| crystal | symmetry | functional | maximum sphere-projected spin moment [μB] |
|---|---|---|---|
| Cd$_{3}$Gd | P6$_{3}$/mmc | ML-DFT-r2SCAN | 7.16 |
| BiCdO(VO4) | P21/c | ML-r2SCAN+U | 0.89 |
| Sc2Fe3Ti | R-3m | ML-DFT-r2SCAN | 2.32 |
| CuAl2O3(OH) | P21/c | ML-DFT-r2SCAN | 0.76 |